To the reader: each result here is what a machine-learned model estimates the named functional would give, not a calculation or measurement. Some random noise has been added.

The entry for a layer of Mo(110) on a substrate of aluminium diboride-type ScB2(10-11) with 9.6e14 atoms/cm² of B sandwiched between them (remark: not checked against measurements) records the surrogate r2SCAN relaxed separation work as 4.2 J/m².
For In(101)/MoSi-ended Mo3Si(001) (A15 structure) with 1/3 ML of H between film and substrate (remark: not checked against measurements), we find the surrogate r2SCAN work of adhesion (energy per area to part the interface into relaxed surfaces, leaving the impurity where the energy is lower) to be 1.42 J/m2.
Within the surrogate r2SCAN approximation, the relaxed separation work for C49-type TiSi2(001) covered first with H at 1/2 monolayer coverage and then with Au(111) (remark: not checked against measurements) takes the value about 1.3 J/m2.
In this work, the relaxed work of separation (cost per unit area of detaching the film, with the impurity on the more favourable face) for the Cu(111)/MnP-type NiSi(011) stack with 3.8 Cl atoms per square nanometre between the layers (remark: not checked against measurements) at the surrogate r2SCAN level is about 0.64 J/m².
With exchange and correlation described by surrogate r2SCAN, the work of adhesion (energy per area to part the interface into relaxed surfaces, leaving the impurity where the energy is lower) for the Ni(001)-on-TiO2-ended cubic perovskite-type SrTiO3(001) interface carrying 2.6 atoms of H per square nanometre (remark: not checked against measurements) is about 1.1 J/m².
